Output of a DFT surrogate for materials that may not exist:

Ni(111) on a TiSi-ended Mn5Si3-type Ti5Si3(0001) substrate by ML-r2SCAN+rVV10 (remark: this method failed a lab check) -> Young contact angle θ_Y 44 deg